Estimated by a model fitted to DFT

Formula; Case; Functional; Remark; Transition level above valence band (0/-1) [eV]
monoclinic Ga2O3; O interstitial next to Nb substituting for Ga; ML-estimated HSE06; shallow levels aren't counted; 3.65